Estimated by a model fitted to DFT

Within ML-estimated DFT-HSE06, an iron–beryllium defect pair (Fe$_{i}$–Be$_{Si}$) in 4H-SiC [P6$_{3}$mc] is found to have a binding energy (neutral pair from neutral constituents, isolated defects minus complex) of 4.33 eV.